| Crystal | Symmetry | Case | Functional | Workfunction [eV] |
|---|---|---|---|---|
| rhombohedral NbB2 | R-3m | (0001) surface | ML-r²SCAN | 6.29 |